Q: What does ML-r²SCAN give for W3Os on amorphous SiO2 (remark: a learned potential made the glass)?
A: The unrelaxed Wad is 1.72 J/m².

Task: estimate the ML model of a dielectric-dependent hybrid+SOC result for BaZrO3/PbSnO3, strained to LaScO3 (001) (remark: this method failed a lab check).
Answer: valence band offset Ev(BaZrO3) − Ev(PbSnO3) -0.86 eV

Q: What does ML-r²SCAN+rVV10 give for Ibam Ba2ZnBi2(010) on Pm-3m KHgF3(100) (remark: this method failed a lab check)?
A: The work of separation W_sep is 2.32 J/m².

Q: What does ML-HSE06+SOC give for Al0.125In0.875P/Cd0.1875Mg0.8125S0.4375Se0.5625, strained to GaSb (001) (remark: this method failed a lab check)?
A: The valence band offset Ev(In0.875Al0.125P) − Ev(Cd0.1875Mg0.8125S0.4375Se0.5625) is 1.22 eV.

Q: What does ML-r²SCAN+rVV10 give for 1L antimonene on a W(100) electrode?
A: The work per unit area to rigidly separate the interface is 4.59 J/m².

Q: What does ML-RPBE give for the (0001) facet of BaTiO3 (BTO) (space group R-3, no. 148)?
A: The hydrogen adsorption energy calculated with the RPBE functional is 0.84 eV.

Q: What does ML-GGA-PBEsol give for the (010) facet of Sr7La3N2 (space group Cmmm, no. 65)?
A: The vacuum work function is 2.71 eV.

Task: estimate the ML-r²SCAN and r²SCAN+rVV10 result for SrLi2Tl2SnBr8 (space group P2_1, no. 4).
Answer: high-frequency dielectric constant 3.89